This document contains no calculations or measurements, only machine-learned estimates of what each named method would give. Some random noise has been added.

The solute segregation energy (energy with the dopant at its preferred interface site less that with it in the semiconductor) for one Se atom in place of a host Si atom at the interface of Si(111) with an overlayer of Cu (fcc) (remark: an idealized interface), according to ML-DFT (r2SCAN), is -1.54 eV.
The ML-DFT (r2SCAN) result for the segregation energy (energy change on moving the dopant from inside the semiconductor to its most stable interface site) of Hf₅Ge₃ (Mn5Si3 type) on Si(001) with an interstitial Ti atom at the interface (remark: an idealized interface) is -2.1 eV.
This section concerns Mg on a host lattice site at the interface of a-Al₂Hf₂O₇ on Si(001) (remark: an idealized interface; a learned potential made the glass), whose segregation energy (best interface site versus semiconductor bulk, negative values favour pile-up) in ML-DFT (r2SCAN) is -1.1 eV.
Next is the Bi_Si substitutional defect at the interface between Hf₃Si₂ and Si(001) (remark: an idealized interface), where ML-DFT (r2SCAN) puts the best-site segregation energy at about -1.06 eV.
Turning to one Ti atom in an interstitial position at the plane of contact between Gd₅Si₃ and Ge(111) (remark: an idealized interface), the ML-DFT (r2SCAN) best-site segregation energy amounts to about -4.2 eV.
Evaluating the best-site segregation energy for the TaN (rock salt)/Si(111) heterointerface hosting B at an interstitial site (remark: an idealized interface) with ML-DFT (r2SCAN) gives -3.4 eV.
The ML-DFT (r2SCAN) number for the dopant segregation energy of an interstitial Zr atom at the junction of VGe₂ (CrSi2 type) and Si(111) (remark: an idealized interface) is -2.5 eV.
For the WSi₂ (MoSi2 type)/Ge(001) interface with a single Mg atom replacing Ge (remark: an idealized interface), the energy of segregation (dopant at the optimal interface site minus dopant in the semiconductor) at the ML-DFT (r2SCAN) level of theory is about -2.0 eV.
ML-DFT (r2SCAN) puts the dopant segregation energy (positive if the dopant prefers the semiconductor interior to every interface site) for the Pt₅Ga₃/Si(001) heterointerface hosting Cl at an interstitial site (remark: an idealized interface) at -3.2 eV.
Using ML-DFT (r2SCAN), we find that the segregation energy (minimum dopant energy over interface sites minus its energy within the semiconductor) for an extra Li atom between lattice sites placed at the Pd (fcc)-on-Si(111) interface (remark: an idealized interface) is -1.0 eV.
Result for Be on a host lattice site at the interface that Si(110) forms with AuSn (remark: an idealized interface), ML-DFT (r2SCAN) level, segregation energy (dopant energy at the best interface site minus that inside the semiconductor): about -0.8 eV.
